Estimates, from a fitted model

Columns: ML-estimated band gap [eV]; ML-estimated point of fusion [K]; ML-estimated formation energy [eV/at.]
MoS0.75O2.25 [Pnma] is 2.3, 862, -1.60
Cu7S2Cl6O8 is 2.5, 817, -0.96
Tl3NbS4 is 2.2, 929, -0.68
Mg0.97V0.03Ti2O5 is 2.9, 1968, -3.26
YGeTe3 is 0.9, 1205, -0.85
Zn0.7S0.32Ga0.3P0.68 is 2.0, 1494, -0.60
CeYS3 is 1.4, 1927, -2.40
Cs2SCl5.95Br0.05 is 2.7, 758, -1.24
Cd3PSe4Cl is 2.3, 1021, -0.61
Al0.27Ga1.73O3 is 5.1, 1896, -2.42
BeZrS2.85O0.15 is 2.2, 1505, -1.60
Br6LiRb2Y [Fm-3m] is 5.6, 944, -2.12
SmMn0.2Al0.8O3 is 3.3, 2078, -3.56
Al3Te2 is 1.4, 1130, -0.37
Mn3.84Mg0.16Nb2O9 is 2.9, 1730, -2.50
Na2Hg3Te4 is 1.2, 833, -0.45
RbAlI3 is 3.4, 601, -1.15
Al2Cd0.6Ni0.4O4 is 4.3, 2052, -2.86
Rb4NdGe7Ga3S22 is 3.1, 1084, -0.95
NdTa2S5N is 1.2, 1682, -1.50
Cu1.87Ag0.13ZnSnSe4 is 1.0, 1099, -0.48
Sn0.44Ca0.56Se is 1.1, 1358, -1.39
Gd0.87Sc1.13Se3 is 1.2, 1712, -1.99
CsBi5S8 [C2/m] is 1.0, 1051, -0.47